Rough figures, taken from calculations and perturbed at random.

We consider a substitutional Fe impurity (Al or Ga site) at the Al$_{0.25}$Ga$_{0.75}$N/GaN(0001) interface (sheet concentration of 2.85×10¹⁴ atoms/cm²), for which the approximate HSE06 impurity segregation energy (interface minus bulk Al$_{0.25}$Ga$_{0.75}$N) is 0.0 eV.
Here the conduction-band offset (Al$_{0.125}$Ga$_{0.875}$P minus AlP) for AlP/Al$_{x}$Ga$_{1-x}$P (x = 0.125) (substrate: AlP(001)) is given by approximate HSE06+SOC as about 0.61 eV.
This section concerns the complex formed by a N interstitial and As substituting for N (N$_{\mathrm{i}}$–As$_{\mathrm{N}}$) in hexagonal GaN, whose E$_{b}$ for neutral pair from neutral constituents (isolated defects minus complex) in approximate HSE06 is about -0.26 eV.
For the complex formed by a vacant La site and Ge substituting for La (Va$_{\mathrm{La}}$–Ge$_{\mathrm{La}}$) in hexagonal La$_{2}$O$_{3}$ (remark: the host may rearrange around Ge_La–v_La(-4); Ge_La–v_La(-4) may not be converged; some electrons of Ge_La–v_La(-6) may be the host's own; Ge_La–v_La(-6) may not be converged; Ge_La–v_La can rearrange into a lower defect; the host may rearrange around Ge_La–v_La(-6)), the ε(6-/4-) − E$_{v}$ at the approximate PBE0 level of theory is about 5.32 eV.
Question: For Sb in a void of the film (site 2, with 3 Ti and 6 Si as neighbours) at a contact of amorphous Ti0.50Si0.50 on Si, wide sample 7, what is the dopant segregation energy referenced to the bulk in approximate r2SCAN (VASP, relaxed)? Answer: -0.3 eV.
